Learned estimates of DFT results (not first-principles results)

Formula & Space group & Method & Estimated E_gap [eV] \\
\hline
Mg₁₆GeIr₇ & R3̄c & ML-r2SCAN & 0.0 \\
La₃Y₅NiSe₁₂ & I4mm & ML-r2SCAN+rVV10 & 0.3 \\